{"compound": "Sr4NSi", "space_group": "C2/c", "method": "ML-r2SCAN meta-GGA", "average volume per atom [A^3/atom]": 33.7}
{"compound": "CsMgMnSb2", "space_group": "P42/mmc", "method": "ML-DFT (PBEsol)", "average volume per atom [A^3/atom]": 31.6}